Task: estimate the ML-r2SCAN+rVV10 result for In2SnI2Br2 in C2/m.
Answer: energy of the next conduction band above the lowest one 0.6 eV

Q: What does ML-r2SCAN+rVV10 give for Zn3PI3 in Pm?
A: The energy of the next conduction band above the lowest one is 0.4 eV.

Task: estimate the ML-r2SCAN+rVV10 result for I3NaRb2 in #71.
Answer: energy of the next conduction band above the lowest one 1.3 eV

Task: estimate the ML-r2SCAN+rVV10 result for Cl10Cr2LiRbTl2 in #2.
Answer: energy of the next conduction band above the lowest one 0.1 eV

Q: What does ML-r2SCAN meta-GGA give for Ca2MgN4W in #31?
A: The energy of the next conduction band above the lowest one is 0.1 eV.

Task: estimate the ML-r2SCAN meta-GGA result for CdMg2S4Sr in #31.
Answer: energy of the next conduction band above the lowest one 0.7 eV

Q: What does ML-r2SCAN meta-GGA give for Pb3UO6 in Pnma?
A: The energy of the next conduction band above the lowest one is 0.0 eV.

Task: estimate the ML-r2SCAN meta-GGA result for AgC5Cs2N5S5Zn in #31.
Answer: energy of the next conduction band above the lowest one 0.0 eV

Task: estimate the ML-r2SCAN+rVV10 result for B10H7F2PdO2 in P-1.
Answer: energy of the next conduction band above the lowest one 0.6 eV

Task: estimate the ML-r2SCAN meta-GGA result for AlGa5Hg4KS13 in #6.
Answer: energy of the next conduction band above the lowest one 0.6 eV

Q: What does ML-r2SCAN meta-GGA give for CaCdHSb in #156?
A: The energy of the next conduction band above the lowest one is 0.8 eV.

Task: estimate the ML-r2SCAN meta-GGA result for AsCeNZn in #166.
Answer: energy of the next conduction band above the lowest one 0.0 eV